Output of a DFT surrogate for possibly hypothetical materials (not first-principles results)

At the ML-r2SCAN with hybrid band edges level, a film of amorphous La0.8Ta0.2O1.7 on GaSb (remark: a learned potential made the glass; this method failed a lab check) shows a CBO (insulator minus the semiconductor) of 2.4 eV.
According to ML-r2SCAN with hybrid band edges, amorphous Y0.8Ga0.2O1.5 on SiGe3 (remark: a learned potential made the glass; this method failed a lab check) has a CBO (insulator minus the semiconductor) of 2.0 eV.
At the ML-r2SCAN with hybrid band edges level, a film of amorphous Ti0.9Ca0.1O1.9 on GaN (remark: a learned potential made the glass; this method failed a lab check) shows a CBO (insulator minus the semiconductor) of 0.7 eV.
At the ML-r2SCAN with hybrid band edges level, amorphous Sn0.9La0.1O1.95 on GaN (remark: a learned potential made the glass; this method failed a lab check) shows a CBO (insulator minus the semiconductor) of -1.0 eV.